Estimates, from a fitted model

Columns: ML-estimated thermal conductivity [W/(m K)]; ML-estimated volume modulus [GPa]; ML-estimated characteristic Debye temperature [K]
Ag₀.₄₄Sb₀.₅₆ 14.4 57 161
Sr4LaB3O10 1.48 86 399
Fe1 O3 P1 (R-3c) 3.90 94 497
Ga1 Ge1 Te3 (R-3) 1.04 35.2 181
Ba0.3Cd0.7F2 1.62 67 287
ordered BeSe₀.₂₅Te₀.₇₅ 26.7 71 356
B1 Na1 Te2 (Fm-3m) 2.02 21.4 159
Mg₀.₉₄Hg₀.₀₆SiN₂Yb₀.₀₂O₀.₀₃ 12.5 178 777
CePOSe2 1.23 50 221
C1 Cr1 O3 9.6 125 650
Cr1 Se6 Ta3 1.93 86 254
Hf₀.₂₁Ta₀.₇₉B 55 281 566
O8 Rb1 Te2 Y1 2.62 75 331
Lu0.8Y0.2Br3 0.98 18.1 141
Ca1 O7 Tl3 Y1 1.95 140 318
SiS₀.₃Se₀.₇ 3.17 28.3 264
O12 Ru3 Sr4 Ta1 1.79 176 397
Bi1 Cs3 O3 (P2₁3) 0.58 20.4 142
As1 Ba1 Ir1 5.1 91 210
Ca2 N3 Nb1 4.98 98 447
CoBO3 22.8 198 741
As2 Ba1 Co1 Ni1 13.5 68 262
As1 Ni1 Y1 9.2 104 332
Ga1 Se4 Tl1 Zn1 1.31 38.0 212
Lu2 Ni1 O6 Sn1 3.08 185 413
Mn9Co2O13 3.81 158 461
TeN0.2O1.8 1.37 44.8 234
Cr1 O1 Te3 1.64 40.9 195
MnPO3 3.74 98 469
Ge₀.₇₇Sn₀.₂₃ 8.2 68 305
CrV3O8 3.24 99 512
BaAl₁.₇Ga₀.₃Te₄ 0.91 25.0 175